Rough figures, taken from calculations and perturbed at random

- monoclinic HfO2 [P21/c], Ba on Hf's site next to interstitial F: approximate HSE06 hybrid DFT (remark: Ba_Hf–F_i can rearrange into a lower defect) (0/1-) level relative to the valence band maximum 1.12 eV
- HfZrO4 (hafnium zirconium oxide) [Pc, #7], (C_O–La_Hf) defect complex, long-range-ordered alloy: approximate HSE06 hybrid DFT (1-/3-) level relative to the valence band maximum 4.09 eV
- monoclinic ZrO2, (C_O–Ta_Zr) defect complex: approximate HSE06 hybrid DFT (remark: the host may rearrange around C_O–Ta_Zr(+7); C_O–Ta_Zr(+7) may not be converged) (7+/5+) level relative to the valence band maximum 1.51 eV
- 4H-SiC [P63mc], Si on C's site: approximate HSE06 hybrid DFT (1+/0) level relative to the valence band maximum 0.49 eV
- alpha-Al2O3, (C_Al–La_Al) defect complex: approximate HSE06 hybrid DFT (0/1-) level relative to the valence band maximum 5.2 eV
- MgO [Fm-3m], Mg vacancy: approximate HSE06 hybrid DFT (1+/0) level relative to the valence band maximum 0.65 eV
- hexagonal La2O3 [P-3m1], N on O's site next to Y on La's site: approximate HSE06 hybrid DFT (remark: the host may rearrange around N_O–Y_La(+5); N_O–Y_La(+5) may not be converged; the host may rearrange around N_O–Y_La(+4)) (5+/4+) level relative to the valence band maximum 1.4 eV
- zinc-blende SiGe [F-43m, #216], (P_Ge–V_Ge) defect complex, long-range-ordered alloy: approximate HSE06 hybrid DFT (remark: P_Ge–v_Ge(+1) can rearrange into a lower defect; P_Ge–v_Ge(0) can rearrange into a lower defect; P_Ge–v_Ge can rearrange into a lower defect) (1+/0) level relative to the valence band maximum 0.67 eV